Machine-learning estimates, not calculations

β-Ga₂O₃ [#12], Ta hopping between interstitial positions, singly positive by ML-predicted HSE06 => migration barrier 1.15 eV
bixbyite In₂O₃ [#206], Mn hopping between interstitial positions, singly positive by surrogate HSE06 => migration barrier 0.8 eV
HfO2 [Pca21], Se migration by the vacancy mechanism, polar orthorhombic, on O's site, paired with a vacancy of O, charge -2 by ML-estimated HSE06 => migration barrier 3.41 eV
ZrO2 [P42/nmc], vanadium migration by the interstitial mechanism, tetragonal, charge +5 by ML-predicted r2SCAN => migration barrier 2.42 eV
SiC [F-43m], P migration by the interstitial mechanism, 3C, charge +1 by ML-r2SCAN => migration barrier 1.87 eV
fcc Ag [#225], v_Ag-mediated Cr_Ag diffusion by surrogate r2SCAN => migration barrier 0.57 eV
GaSb [F-43m], Ta migration by the vacancy mechanism, zinc-blende, on Ga's site, paired with a vacancy of Ga, charge +2 by ML-r2SCAN => migration barrier 1.89 eV
wurtzite BeO [#186], v_Be-mediated Sc_Be diffusion, singly negative by estimated r2SCAN => migration barrier 2.29 eV
zinc blende ZnTe [#216], Ta hopping between interstitial positions, doubly positive by ML-estimated r2SCAN => migration barrier 1.17 eV
AlAs [F-43m], B migration by the interstitial mechanism, zinc-blende, charge +3 by ML-estimated r2SCAN => migration barrier 1.16 eV
zinc blende CdTe [#216], v_Te-mediated F_Te diffusion, singly negative by surrogate r2SCAN => migration barrier 1.76 eV
zircon-type HfSiO₄ [#141], Fe hopping between interstitial positions, singly positive by estimated HSE06 => migration barrier 0.5 eV
rhombohedral YOF [#166], As hopping between interstitial positions, singly negative by ML-HSE06 => migration barrier 1.16 eV
GaN [P63mc], Zr migration by the interstitial mechanism, wurtzite, charge +2 by surrogate r2SCAN => migration barrier 1.75 eV
ZnSe [F-43m], Ni migration by the vacancy mechanism, zinc-blende, on Zn's site, paired with a vacancy of Zn, charge -3 by ML-r2SCAN => migration barrier 1.32 eV
HfZrO4 [Pc], Ta migration by the interstitial mechanism, ordered ferroelectric, charge +2 by ML-predicted r2SCAN => migration barrier 2.32 eV